Output of a DFT surrogate for real and hypothetical materials (not first-principles results):

When non-crystalline SiAsTeSeS (atomic ratio Si:As:Te:Se:S = 12:34:9:6:39) is calculated with an ML model of a learned potential, the density is 3.18 g/cm³.
We ran an ML model of a learned potential on non-crystalline SbTe (atomic ratio Sb:Te = 23:77) and found that its density is 6.09 g/cm³.
When non-crystalline Sc₁₁.₅Y₁₁.₁Si₈.₈Al₆.₉O₆₁.₈ is calculated with an ML model of a learned potential, the density is 3.81 g/cm³.
When non-crystalline Si₂₂.₃Mg₁₃.₂Ti₂.₃O₆₂.₃ is calculated with an ML model of a learned potential, the density is 2.51 g/cm³.